Approximate values from a learned model for real and hypothetical materials (not first-principles results)

tetragonal AlNiFe₂ (space group P4/mmm) | ML-DFT (r2SCAN) | plasma frequency 5.19 eV
rhombohedral Ag₂SiF₆ (space group R3̄) | ML-r2SCAN+rVV10 (remark: without LO-TO splitting) | highest zone-center phonon frequency 732 cm⁻¹
orthorhombic NaK₂As (space group Cmcm) | ML-hybrid DFT (HSE06) | predicted band gap 0.91 eV
monoclinic ZrCaO₄ (space group C2/m) | ML-r2SCANh (remark: without LO-TO splitting) | highest zone-center phonon frequency 999 cm⁻¹
melt-quenched amorphous Si₀.₆₅Ta₀.₃₅O₂.₁₇₅ | ML-r2SCAN+rVV10 (remark: a learned potential made the glass) | Young's modulus 69 GPa
tetragonal SnSr₄S₅ (space group I4) | ML-r2SCAN+rVV10 | mean electron effective mass 0.41 electron masses
tetragonal Mg₄ScS₄ (310) surface (space group I4/m) | ML-RPBE | adsorption energy of OH by RPBE -1.70 eV
trigonal B₆AsP₅ (space group P3m1), V_P center | ML-hybrid DFT (HSE06) (remark: further charges may be stable) | transition level above valence band (+1/0) 0.50 eV
melt-quenched amorphous Ga₀.₂Sb₀.₂₇Se₀.₅₃ | ML-DFT (r2SCAN) (remark: a learned potential made the glass) | static dielectric constant 21.6
I4̄2m Cu₂ZnGeS₄(110)/P4̄m2 CdZnTe₂(100) [zincblende (110)] junction | ML-r2SCAN+rVV10 (remark: this method failed a lab check) | work of separation 0.42 J/m²
1L PdSe₂ in contact with Ru(101̄0) | ML-r2SCAN+rVV10 | unrelaxed work of separation 4.60 J/m²
Sn5As2Se2 (space group P-3m1), (01-11) surface | ML-r2SCAN+rVV10 | work function 4.09 eV
Pm-3m MgAg(100) on Fd-3m C(100) | ML-r2SCAN+rVV10 (remark: this method failed a lab check) | work of separation 2.92 J/m²
melt-quenched amorphous germanium yttrium oxynitride (Y/(Ge+Y) = 0.42, N/(N+O) = 0.39) | an ML model of a learned potential | density 4.67 g/cm³
Fm3̄m CsF(110) on top of Fm3̄m Mg₂Ge(111) | ML-r2SCAN+rVV10 with HSE06 band edges | valence offset (film less substrate) -6.11 eV
Rh(001)/Ni₂Si(210) | ML-r2SCAN+rVV10 (remark: this method failed a lab check) | work of separation 4.71 J/m²